Approximate values from a learned model for known or invented materials

At the ML-HSE level, CeTi3O8 [P2] shows a static dielectric constant κ of 47.5.
At the ML-r2SCAN and r2SCAN+rVV10 level, Bi₂F₇ [No. 11] shows a static dielectric constant κ of 24.1.
According to ML-r²SCAN, CaLu₂SnO₆ [No. 111] has a static dielectric constant κ of 15.5.
At the ML-r2SCAN+U and HSE06 level, CaFeHoO₄ [No. 74] shows a static dielectric constant κ of 14.3.
According to ML-HSE, KTi₂ScB₂S₆ [No. 176] has a static dielectric constant κ of 11.7.
At the ML-r²SCAN level, PAl₂Se₄ [No. 126] shows a static dielectric constant κ of 12.6.
At the ML-r²SCAN level, Hf₂BAsO₈ [No. 5] shows a static dielectric constant κ of 16.1.
At the ML-r2SCAN+U and HSE06 level, TiNb₄Ga₂O₁₅ [No. 8] shows a static dielectric constant κ of 31.4.
According to ML-r²SCAN, Ba₂Ca(PO₄)₂ [No. 12] has a static dielectric constant κ of 10.3.
At the ML-GGA-PBEsol level, RbRaScSe₂O₁₀ [No. 147] shows a static dielectric constant κ of 8.8.
At the ML-HSE level, Na₃CaFeO₄ [No. 2] shows a static dielectric constant κ of 9.2.
At the ML-r²SCAN level, LiNd₄AgO₈ [No. 65] shows a static dielectric constant κ of 21.9.
According to ML-r2SCAN, with HSE06's ε∞, LiBi₂VO₆ [No. 148] has a static dielectric constant κ of 70.
At the ML-r2SCAN and PBEsol+U level, Li₄GaCu₈P₃S₁₆ [No. 46] shows a static dielectric constant κ of 10.7.
At the ML-r²SCAN level, Ba₂HoSbO₆ [No. 14] shows a static dielectric constant κ of 20.3.
According to ML-r2SCAN+U, with HSE06's ε∞, C₆H₈O₂ [No. 12] has a static dielectric constant κ of 3.62.